Estimates for ideal, clean interfaces

## body-centered cubic Li(100) deposited on tetragonal TiAl₃(101)
ML-estimated r²SCAN+rVV10 results
W_sep: 2.06 J/m²

## palmierite-type Sr₃V₂O₈(011̄2) deposited on rhombohedral ZnSnF₆(011̄2)
ML-estimated r²SCAN+rVV10 results
W_sep: 0.85 J/m²

## Im-3m W(110) on Fd-3m YRh2(111)
ML-estimated r²SCAN+rVV10 results
W_sep: 4.05 J/m²

## Pm-3m NbIr3(111) on I4/mmm ZrAl3(001)
ML-estimated r²SCAN+rVV10 results
W_sep: 4.77 J/m²

## rhombohedral Bi₂Te₃(0001) deposited on cubic ZnTe(111)A
ML-estimated r²SCAN+rVV10 results
W_sep: 0.33 J/m²

## orthorhombic Sc₂S₃(001) deposited on rhombohedral RbNdO₂(0001)
ML-estimated r²SCAN+rVV10 results
W_sep: 0.39 J/m²

## B2 NdCd(100) deposited on cubic HoTl(111)
ML-estimated r²SCAN+rVV10 results
W_sep: 2.14 J/m²

## tetragonal MoB(001) deposited on MgCu2-type NdPt₂(110)
ML-estimated r²SCAN+rVV10 results
W_sep: 3.29 J/m²

## D8m W₅Si₃(110) deposited on cubic Mo₃Ge(110)
ML-estimated r²SCAN+rVV10 results
W_sep: 5.38 J/m²

## hexagonal Sc₅Si₃(0001) deposited on trigonal ZrSe₂(0001)
ML-estimated r²SCAN+rVV10 results
remark: this method failed a lab check: work of separation
W_sep: 1.8 J/m²

## hexagonal Co(0001) deposited on tetragonal AgTaF₆(001)
ML-estimated r²SCAN+rVV10 results
remark: this method failed a lab check: work of separation
W_sep: 0.82 J/m²

## NaCl-type KI(100) deposited on orthorhombic Sb₂S₃(100)
ML-estimated r²SCAN+rVV10 results
W_sep: 0.21 J/m²

## monoclinic TaTe₂(201̄) deposited on tetragonal MgF₂(100)
ML-estimated r²SCAN+rVV10 results
remark: this method failed a lab check: work of separation
W_sep: 0.21 J/m²

## cubic LaRh₂(110) deposited on Cu3Au-type HfIr₃(100)
ML-estimated r²SCAN+rVV10 results
W_sep: 4.21 J/m²

## cubic ZrRu(100) deposited on cubic TaN(100)
ML-estimated r²SCAN+rVV10 results
W_sep: 5.2 J/m²

## cubic K₂PdCl₆(111) deposited on orthorhombic Pb₃O₄(110)
ML-estimated r²SCAN+rVV10 results
W_sep: 0.35 J/m²